K<sub>2</sub>MnCl<sub>4</sub>(0 1 1) surface (space group No. 11) by ML-r2SCAN+rVV10 → surface energy per unit area 0.23 J/m2
LiAgZnSiO<sub>4</sub>(1 0 1) surface (space group No. 82) by ML-r2SCAN meta-GGA → surface energy per unit area 0.87 J/m2
La<sub>2</sub>Cd<sub>3</sub>As<sub>2</sub>Pb<sub>6</sub>(1 0 0) surface (space group No. 33) by ML-r2SCAN+rVV10 → surface energy per unit area 0.65 J/m2
TlTaSi<sub>3</sub>O<sub>9</sub>(10-11) surface (space group No. 188) by ML-r2SCAN meta-GGA → surface energy per unit area 1.35 J/m2